A fitted model's guesses for possibly hypothetical materials (not simulated directly)

formula & symmetry & method & remark & result \\
\hline
In0.3125Ga0.6875P/In0.1875Al0.6875Ga0.125As on GaAs(001) & - & ML-HSE06 + SOC & this method failed a lab check & conduction band offset (In0.1875Al0.6875Ga0.125As relative to In0.3125Ga0.6875P) 0.0 eV \\
RhPb on GaN(10-10) & - & ML-r2SCAN with HSE06 band edges & this method failed a lab check & barrier height ΦBn 1.5 eV \\
amorphous La45Hf29Zr26 oxynitride with 5% N & - & ML-r2SCAN+rVV10 & a learned potential made the glass & Young's modulus 106 GPa \\
YScIn & I4/mmm, #139 & ML-GGA-PBEsol & - & incompressibility 61 GPa \\
FeAu5Mg4 & P4/mmm, #123 & ML-r²SCAN & - & plasma energy 6.6 eV \\
Mo3Sn/a-SiO2 interface & - & ML-r²SCAN & a learned potential made the glass & unrelaxed work of separation 0.3 J/m² \\
NaYVO4 & P-42_1m, #113 & ML-r2SCAN+U & - & predicted energy band gap 1.3 eV \\
TlOClH2 & Cc, #9 & ML-r²SCAN & - & incompressibility 17 GPa \\